# Machine-learning estimates (not simulated directly)

Crystal & Symmetry & System & Theory & Remark & Result \\
\hline
Zr$_3$In/InAlP$_2$(001) Schottky junction & - & - & ML-r2SCAN & - & areal energy density of the interface -0.7 J m-2 \\
NaHg2InTe4 & I-42m & - & ML-r2SCAN+rVV10 & - & static dielectric constant 16 \\
SrSiN$_2$ & I$\bar{4}$2d, #122 & vacant N site (Va$_{N}$) & ML-DD-RSH-CAM & further charges may be stable & trap level E$_t$ − E$_v$ (+1/0) 3.8 eV \\
Re(0001) bonded to molybdenum disilicide-type WSi$_2$(001) & - & - & ML-r2SCAN+rVV10 & this method failed a lab check & interfacial work of separation 4.7 J m-2 \\
In$_{0.0625}$Ga$_{0.9375}$As/Al$_{0.8125}$Ga$_{0.1875}$As$_{0.3125}$P$_{0.6875}$ interface grown on GaP(001) & - & - & ML-HSE06 + spin-orbit coupling & this method failed a lab check & CBO (Al$_{0.8125}$Ga$_{0.1875}$As$_{0.3125}$P$_{0.6875}$ − In$_{0.0625}$Ga$_{0.9375}$As) -0.3 eV \\
Mg3Ir5C2 & Pbam & - & ML-r2SCAN & - & estimated energy gap 0.0 eV \\
Cd$_2$Cs$_2$TeBr$_5$(010) slab & Pc, #7 & from the bulk band edges & ML-HSE06 & - & ionisation energy 5.8 eV \\
monoclinic Au2BiAgCuIn2Se & C2, No. 5 & - & ML-r2SCAN & - & estimated energy gap 0.0 eV \\
Cu$_3$Fe$_4$La$_2$Ba$_3$O$_{15}$ & Cc, #9 & - & ML-r2SCAN & without LO-TO splitting & top zone-centre optical mode 680 cm-1 \\
Ba0.5Ca0.5HfO3/BaZr0.75Ti0.25O3 on LaScO3(001) & - & - & an ML model of a dielectric-dependent hybrid + spin-orbit coupling & this method failed a lab check & CBO (BaZr$_{0.75}$Ti$_{0.25}$O$_3$ − Ba$_{0.5}$Ca$_{0.5}$HfO$_3$) -1.5 eV \\
BiTiZr$_6$As$_3$P & P6$_3$mc, #186 & - & ML-HSE06 & - & estimated energy gap 0.0 eV \\
BiSnPt(110) slab & P2/m, #10 & - & ML-r2SCAN & - & surface energy 0.7 J m-2 \\